Estimates, from a fitted model

For each compound: ML-estimated Debye temperature θ_D [K]; ML-estimated bulk modulus [GPa]; ML-estimated melting point [kelvins]; ML-estimated average volume per atom [Å³]; ML-estimated Young modulus [GPa]
Cu2 O4 Sb2 Se2 Y1 = 258 59 1200 16.41 80
MgNiS2 = 407 71 1500 15.96 110
La3Pd20As5.4P0.6 = 236 130 1400 16.72 110
intermetallic LaFe13 = 389 130 1600 13.56 170
lanthanum manganese phosphide (LaMn4P12) = 640 130 1500 14.72 250
strontium holmium nickel oxide (SrHoNiO4) = 398 140 1800 12.41 170
C1 O4 Rb6 = 176 26 890 23.1 24
As1 La1 Rh3 = 254 140 1600 17.28 130
Cu4 Ga6 Hf1 S3 Se12 = 241 47 1200 22.7 60
gadolinium nickel antimonide (Gd3Ni3Sb4) = 275 90 1700 20.9 130
Ag1 Ga1 Pb2 S2 Te2 = 155 37 960 27.2 38
Mg(AgSn)6 [P6/mmm] = 197 66 740 21.7 63
SrTe0.95O0.05 [Fm-3m] = 204 38 2000 35.8 55
silver iron phosphide (AgFe4P12) = 630 140 1400 13.97 270
As2 Mn1 Ni2 O2 Sr2 [No. 139] = 255 70 1500 16.53 110
potassium cadmium indium sulfide (KCd2InS4) = 199 35 1200 26.4 36
intermetallic La2Pd2Na = 182 51 1100 25.9 47
intermetallic EuPd4Al8 = 376 120 1500 16.62 160
magnesium copper silver phosphide (MgCu1.674Ag0.186P2) = 334 80 1200 15.75 110
magnesium europium copper antimonide (Mg0.25Eu0.75CuSb) = 237 53 1300 23.1 79
V0.79Ta0.21 = 307 180 2100 14.71 120
gadolinium nickel iron silicide (GdNi1.5Fe0.5Si2) = 390 130 1800 15.10 190
intermetallic Y2IrAl8 = 454 100 1700 18.40 170
intermetallic MgPt2Bi = 189 130 1400 18.48 100
cadmium zinc telluride (Cd0.7Zn0.3Te) = 176 44 1300 31.7 44
rubidium iron aluminum oxide (RbFe0.94Al0.06O2) [No. 225] = 324 67 1500 16.79 68
Gd0.8Ho0.2 = 175 37 1500 32.5 56
intermetallic ZrAu2 = 223 160 1900 18.28 130
Ta2V2.85Si1.15 = 393 200 2300 14.73 260
Zr0.08Ti0.92O2 = 678 190 1900 10.81 230
PrGeIr0.3Rh0.7 = 257 110 1700 20.3 110
SrCu2As1.6Sb0.4 = 227 63 1200 19.69 68